Surrogate-model predictions

When SrS(100) on top of SrHfO₃(010) is calculated with surrogate r2SCAN+rVV10, the work per unit area to separate the interface into two free surfaces is 1.84 J m⁻².
We ran surrogate r2SCAN+rVV10 on Pm-3m AuZn(110) on Fd-3m LaPt2(110) and found that its work per unit area to separate the interface into two free surfaces is 2.82 J m⁻².
When NaTaO₃(010) (orthorhombic perovskite structure) with a CuZn(110) overlayer is calculated with surrogate r2SCAN+rVV10 (remark: this method failed a lab check: a work of adhesion's change between two substrates), the reversible work per unit area to separate the interface into two free surfaces is 0.62 J m⁻².
When P6/mmm YB2(10-11) on Pm-3m ErMg(110) is calculated with surrogate r2SCAN+rVV10, the work per unit area to separate the interface into two free surfaces is 2.32 J m⁻².
When ZrPtGe(100) on top of YMg(110) is calculated with surrogate r2SCAN+rVV10, the work per unit area to separate the interface into two free surfaces is 2.91 J m⁻².
When Na₂S₅(001) on top of NaLuS₂(101̄4) is calculated with surrogate r2SCAN+rVV10, the work per unit area to separate the interface into two free surfaces is 0.38 J m⁻².
We ran surrogate r2SCAN+rVV10 on Pmn21 WTe2(001) on C2/c Lu2SiO5(20-1) (remark: this method failed a lab check: work of separation) and found that its work per unit area to separate the interface into two free surfaces is 0.4 J m⁻².
We ran surrogate r2SCAN+rVV10 on TiN(100) on top of TmTl(110) and found that its work per unit area to separate the interface into two free surfaces is 1.64 J m⁻².
We ran surrogate r2SCAN+rVV10 on Ni₂Si(100) on top of DyCl₃(021) (remark: this method failed a lab check: work of separation) and found that its work per unit area to separate the interface into two free surfaces is 0.86 J m⁻².
We ran surrogate r2SCAN+rVV10 on Ir(100) on top of PtGe₂(110) and found that its work per unit area to separate the interface into two free surfaces is 3.9 J m⁻².
When CaO₂(001) on top of TeO₂(101) is calculated with surrogate r2SCAN+rVV10, the work per unit area to separate the interface into two free surfaces is 0.67 J m⁻².
When TiAl(101) on NbSi2(11−21) (C40 structure) is calculated with surrogate r2SCAN+rVV10 (remark: this method has passed no lab check, and failed one on pairs that react), the reversible work per unit area to separate the interface into two free surfaces is 3.58 J m⁻².
We ran surrogate r2SCAN+rVV10 on C(0001) (graphite structure) with a Mg(0001) overlayer (remark: this method failed its lab check) and found that its reversible work per unit area to separate the interface into two free surfaces is 0.27 J m⁻².
We ran surrogate r2SCAN+rVV10 on TiSi-ended Ti₅Si₃(0001) (Mn5Si3 structure) with a Sn(100) overlayer (remark: this method has passed no lab check, and failed one on pairs that react) and found that its reversible work per unit area to separate the interface into two free surfaces is 1.79 J m⁻².
We ran surrogate r2SCAN+rVV10 on NbB₂(101̄1) on top of LaNi₂(111) and found that its work per unit area to separate the interface into two free surfaces is 2.86 J m⁻².
We ran surrogate r2SCAN+rVV10 on Sb(0001) on top of BaMoO₃(111) and found that its work per unit area to separate the interface into two free surfaces is 1.38 J m⁻².
When Mo₃Ge(110) on top of PbS(100) is calculated with surrogate r2SCAN+rVV10 (remark: this method failed a lab check: work of separation), the work per unit area to separate the interface into two free surfaces is 2.54 J m⁻².
When I4/mmm TiH2(101) on P63/mmc Be(0001) is calculated with surrogate r2SCAN+rVV10, the work per unit area to separate the interface into two free surfaces is 2.5 J m⁻².
We ran surrogate r2SCAN+rVV10 on PtGe₂(110) on top of PdAs₂(111) and found that its work per unit area to separate the interface into two free surfaces is 1.82 J m⁻².
We ran surrogate r2SCAN+rVV10 on RuAl(110) on top of ErAs(100) and found that its work per unit area to separate the interface into two free surfaces is 2.37 J m⁻².
When P6/mmm ScB2(0001) on P42/mnm RuO2(110) is calculated with surrogate r2SCAN+rVV10, the work per unit area to separate the interface into two free surfaces is 5.69 J m⁻².
We ran surrogate r2SCAN+rVV10 on ThGe(100) on top of Al(100) and found that its work per unit area to separate the interface into two free surfaces is 1.72 J m⁻².
When TiRe(110) on top of Al(100) is calculated with surrogate r2SCAN+rVV10, the work per unit area to separate the interface into two free surfaces is 4.33 J m⁻².
We ran surrogate r2SCAN+rVV10 on Pm-3m LaSn3(110) on Fm-3m Ir(111) and found that its work per unit area to separate the interface into two free surfaces is 2.99 J m⁻².
When BaMgF₄(010) on top of Ba₂ZnN₂(001) is calculated with surrogate r2SCAN+rVV10, the work per unit area to separate the interface into two free surfaces is 0.65 J m⁻².
We ran surrogate r2SCAN+rVV10 on MgTi₂O₅(001) on top of CsBr(110) and found that its work per unit area to separate the interface into two free surfaces is 0.4 J m⁻².
When TiC(001) (rock salt structure) with a Rh(111) overlayer is calculated with surrogate r2SCAN+rVV10 (remark: this method has passed no lab check, and failed one on pairs that react), the reversible work per unit area to separate the interface into two free surfaces is 3.63 J m⁻².
We ran surrogate r2SCAN+rVV10 on P21/m ZrTe3(001) on Cmcm CaAg(001) and found that its work per unit area to separate the interface into two free surfaces is 1.32 J m⁻².
We ran surrogate r2SCAN+rVV10 on Zr₂N₂S(0001) on top of MgCl₂(0001) and found that its work per unit area to separate the interface into two free surfaces is 0.33 J m⁻².
When Si₃N₄(101̄0) (α-silicon nitride structure) with a Rh(111) overlayer is calculated with surrogate r2SCAN+rVV10 (remark: this method failed its lab check), the reversible work per unit area to separate the interface into two free surfaces is 2.82 J m⁻².
We ran surrogate r2SCAN+rVV10 on P63/mmc Er(10-10) on I41md NbAs(001) and found that its work per unit area to separate the interface into two free surfaces is 3.49 J m⁻².
When ZrTe₂(0001) on top of Pt₂B(0001) is calculated with surrogate r2SCAN+rVV10, the work per unit area to separate the interface into two free surfaces is 1.28 J m⁻².